Ca3MgBaTe5 [R-3m] by ML-r²SCAN -> shear modulus 23.0 GPa
Ga<sub>9</sub>Cu<sub>4</sub>Si<sub>12</sub>GeSb<sub>3</sub>Au<sub>3</sub> [Pmn2<sub>1</sub>] by ML-r²SCAN -> shear modulus 46.9 GPa
Ti<sub>3</sub>MnFe<sub>6</sub>Co<sub>4</sub>Si<sub>4</sub>Pd [P4/nmm] by ML-r²SCAN -> shear modulus 108 GPa
Sc<sub>5</sub>Au<sub>4</sub>Zn [P4/mmm] by ML-r²SCAN -> shear modulus 43.1 GPa
Zn<sub>3</sub>In<sub>6</sub>P<sub>8</sub> [I-4m2] by ML-r2SCAN+rVV10 -> shear modulus 36.2 GPa
calcium iodide (CaI<sub>2</sub>) [P6<sub>3</sub>/m] by ML-r2SCAN+rVV10 -> shear modulus 6.9 GPa
primitive-mixed CuAu CZTS by ML-r2SCAN+rVV10 -> shear modulus 31.6 GPa
Nb<sub>3</sub>CrZn<sub>2</sub>C [Fd-3m] by ML-GGA-PBEsol -> shear modulus 111 GPa
RuRh<sub>2</sub>Ga<sub>3</sub> [P4/mmm] by ML-r²SCAN -> shear modulus 97 GPa
PbGe<sub>2</sub>O<sub>6</sub> [Pbcn] by ML-r²SCAN -> shear modulus 96 GPa
Al3Ga3Sb2Te3Mo2S11 [R3m] by ML-r2SCAN+rVV10 -> shear modulus 23.2 GPa
ThTiGe<sub>2</sub> [Pmn2<sub>1</sub>] by ML-GGA-PBEsol -> shear modulus 54 GPa
Mg<sub>2</sub>NiAuN [P4/mmm] by ML-r²SCAN -> shear modulus 62 GPa
NaSr7Sn13Hg4 [P-42m] by ML-r²SCAN -> shear modulus 19.4 GPa
SrRu<sub>6</sub>O<sub>12</sub> [P4/n] by ML-r²SCAN -> shear modulus 56 GPa
Zn<sub>7</sub>Pb<sub>2</sub>Se<sub>2</sub>Br<sub>2</sub>O<sub>6</sub> [C2/m] by ML-r2SCAN+rVV10 -> shear modulus 17.9 GPa
La2NiPt3Ge4 [P-4m2] by ML-r²SCAN -> shear modulus 41.7 GPa
In<sub>2</sub>SiS<sub>5</sub> [P2<sub>1</sub>/c] by ML-r²SCAN -> shear modulus 15.9 GPa
Sr4Nb2WO12 [R3m] by ML-r²SCAN -> shear modulus 69 GPa
Th<sub>35</sub>Cd<sub>7</sub>Pd<sub>2</sub>SeS<sub>29</sub> [I4/m] by ML-r2SCAN+rVV10 -> shear modulus 38.3 GPa
Ag<sub>2</sub>AsTeS<sub>4</sub> [Cc] by ML-r2SCAN+rVV10 -> shear modulus 10.6 GPa
CuCaRh<sub>4</sub> [P-3m1] by ML-r²SCAN -> shear modulus 70 GPa
As2U2O11 [C2/m] by ML-r2SCAN+U -> shear modulus 27.0 GPa
Hf<sub>3</sub>Si [P4<sub>2</sub>/n] by ML-r²SCAN -> shear modulus 71 GPa
La5Y5Al8Au2 [P4/mmm] by ML-GGA-PBEsol -> shear modulus 31.3 GPa
BaIrTeO<sub>6</sub> [P312] by ML-r²SCAN -> shear modulus 38.6 GPa
KFe<sub>4</sub>N<sub>4</sub> [P-3m1] by ML-r²SCAN -> shear modulus 50 GPa
La<sub>2</sub>RhPt<sub>3</sub>Al<sub>4</sub> [Pnnm] by ML-r²SCAN -> shear modulus 31.8 GPa
Nb<sub>7</sub>Mo [P-1] by ML-r²SCAN -> shear modulus 32.4 GPa
BaLaSi<sub>2</sub> [Pmc2<sub>1</sub>] by ML-r²SCAN -> shear modulus 31.8 GPa
K<sub>2</sub>Li<sub>2</sub>Fe<sub>2</sub>CuNiAs<sub>4</sub> [Cm] by ML-r²SCAN -> shear modulus 24.6 GPa
Y5Ag2Bi [I4/mcm] by ML-r²SCAN -> shear modulus 22.7 GPa